Surrogate-model predictions

4H-SiC, Sc substituting for Si next to an O atom at an interstitial site by ML-estimated HSE06 (remark: shallow levels aren't counted) => thermodynamic -1/-3 level above the valence band 2.93 eV
zinc-blende GaAs, extra, interstitial Mn atom next to a Na_i interstitial by ML-predicted HSE06 (remark: shallow levels aren't counted) => E(+2/+1) − E_VBM 0.61 eV
In0.5Ga0.5As, with In and Ga in alternate (001) planes (the real alloy is mostly random), complex of the Te_As substitutional defect and a single Y atom replacing In at nearest-neighbour separation by ML-predicted HSE06 => neutral-state association energy 0.04 eV
diamond cubic Si, nearest-neighbour pair of the Co_i defect and the C_i defect by ML-HSE06 (remark: shallow levels aren't counted) => +1/0 ionization level above the VBM 0.53 eV
β-Ga2O3, complex of a single W atom replacing Ga and one C atom in place of a host O atom at nearest-neighbour separation by surrogate HSE06 => binding energy (positive if they attract) (C_O(0) + W_Ga(0) → C_O–W_Ga(0)) 1.54 eV
diamond, N on C's site next to interstitial F by ML-estimated HSE06 (remark: shallow levels aren't counted) => transition level above valence band (-1/-2) 5.21 eV
wurtzite ZnO, Be_Zn substitution next to an O vacancy by ML-HSE06 => binding energy for Be_Zn(0) + v_O(+2) → Be_Zn–v_O(+2) 0.64 eV
w-AlN, gallium replacing a nitrogen atom next to substitutional titanium on the aluminum sublattice by estimated HSE06 => energy lowering upon pairing, Ga_N(+3) + Ti_Al(+1) → Ga_N–Ti_Al(+4) -0.78 eV